Estimated by a model fitted to DFT

Fm-3m Ag(100) on P4/mbm YB4(100) by estimated r2SCAN+rVV10 → work of separation W_sep 2 J m-2
rhombohedral Y2C(0001)/cubic YIr2(110) interface by estimated r2SCAN+rVV10 → work of separation W_sep 3.3 J m-2
P63/mmc Nb2AlC(0001) on Pnma SrCaSn(100) by estimated r2SCAN+rVV10 (remark: this method failed a lab check: work of separation) → work of separation W_sep 1.6 J m-2
tetragonal CoPt(100)/cubic LaPd3(100) interface by estimated r2SCAN+rVV10 → work of separation W_sep 3.7 J m-2
Pm-3m HoHg(110) on I4/mcm Ta2Si(112) by estimated r2SCAN+rVV10 → work of separation W_sep 3 J m-2
Bi(0001)/YF3(111) (β-YF3 type) stack by estimated r2SCAN+rVV10 (remark: this method failed a lab check: a work of adhesion's change between two substrates) → work of separation W_sep 0.3 J m-2
cubic RhSi(100)/hexagonal Hf2S(10-12) interface by estimated r2SCAN+rVV10 → work of separation W_sep 3.4 J m-2
hexagonal Ho(0001)/orthorhombic ScSi(010) interface by estimated r2SCAN+rVV10 → work of separation W_sep 2.3 J m-2
rhombohedral RbYS2(0001)/rhombohedral RbTbSe2(11-20) interface by estimated r2SCAN+rVV10 → work of separation W_sep 0.3 J m-2
Pm-3m Sc3InN(110) on Pm-3m RbCaF3(110) by estimated r2SCAN+rVV10 (remark: this method failed a lab check: work of separation) → work of separation W_sep 1.2 J m-2
tetragonal MoSi2(101)/trigonal BaMg2Sb2(0001) interface by estimated r2SCAN+rVV10 (remark: this method failed a lab check: work of separation) → work of separation W_sep 1.5 J m-2
Fm-3m Co2MnSn(111) on Pm-3m HfIr3(111) by estimated r2SCAN+rVV10 → work of separation W_sep 4.7 J m-2
tetragonal Pt3Ge(112)/cubic AlAs(110) interface by estimated r2SCAN+rVV10 (remark: this method failed a lab check: work of separation) → work of separation W_sep 2 J m-2
Pd(001)/Ni2Si(101) (Co2Si type) stack by estimated r2SCAN+rVV10 (remark: this method has passed no lab check, and failed one on pairs that react) → work of separation W_sep 4.2 J m-2
6H SiC(0001)A/trigonal MgO2H2(0001) interface by estimated r2SCAN+rVV10 → work of separation W_sep 0.5 J m-2
Pnnm Pd2B(010) on P-3m1 SnS2(0001) by estimated r2SCAN+rVV10 (remark: this method failed a lab check: work of separation) → work of separation W_sep 1.1 J m-2
face-centered cubic Au(111)/tetragonal ZrH2(101) interface by estimated r2SCAN+rVV10 → work of separation W_sep 2.3 J m-2
orthorhombic Ir2Si(100)/cubic Li2S(110) interface by estimated r2SCAN+rVV10 (remark: this method failed a lab check: work of separation) → work of separation W_sep 1.4 J m-2
cubic Ba3SnO(100)/cubic Laves phase NdPt2(100) interface by estimated r2SCAN+rVV10 → work of separation W_sep 2.4 J m-2
P4/nmm TmOI(001) on Pnnm FeP2(101) by estimated r2SCAN+rVV10 → work of separation W_sep 0.6 J m-2
Ca(111)/ZnAl2O4(001) (spinel type) stack by estimated r2SCAN+rVV10 (remark: this method failed a lab check: a work of adhesion's change between two substrates) → work of separation W_sep 1.6 J m-2
tetragonal Mn2Au(103)/cubic TbHg(100) interface by estimated r2SCAN+rVV10 → work of separation W_sep 2.8 J m-2
TiAl(101)/NbN(110) (rock salt type) stack by estimated r2SCAN+rVV10 (remark: this method has passed no lab check, and failed one on pairs that react) → work of separation W_sep 3.6 J m-2
orthorhombic PtSi(101)/full-Heusler Co2MnAl(111) interface by estimated r2SCAN+rVV10 → work of separation W_sep 3.9 J m-2